Estimates for ideal, clean interfaces

When CoAl (110)/IrO₂ (101) is calculated with ML-estimated r2SCAN+rVV10 (remark: this method has passed no lab check, and failed one on pairs that react), the work of separation is 3.57 J/m². We ran ML-estimated r2SCAN+rVV10 on the CaCN₂ (011̄2) [R3̄m]/RuSb₂ (110) [Pnnm] interface and found that its work of separation is 0.45 J/m².